Estimates from a network trained on simulations

When KScIn2Cl6 [R-3] is calculated with ML-r²SCAN+rVV10, the conduction-band effective mass is 3.9 m_e.
We ran ML-r²SCAN, without spin-orbit coupling, over all directions on wurtzite-derived Zn3WN4 and found that its conduction-band effective mass is 1.48 m_e.
We ran ML-r2SCAN on Sr8MgAl14O30 [P321] and found that its conduction-band effective mass is 0.46 m_e.
When Cs9In5I12Cl2 [Cmmm] is calculated with ML-r²SCAN+rVV10, the conduction-band effective mass is 0.64 m_e.
When C3H9Br3GaOAs [Cc] is calculated with ML-r²SCAN+rVV10, the conduction-band effective mass is 1.71 m_e.
We ran ML-r²SCAN+rVV10 on Nb2MoO8 [Cmcm] and found that its conduction-band effective mass is 0.55 m_e.
When Ac2Ge2O7 [Pc] is calculated with ML-r2SCAN, the conduction-band effective mass is 0.46 m_e.
When RbBaPbF5 [Cc] is calculated with ML-r²SCAN+U, the conduction-band effective mass is 1.22 m_e.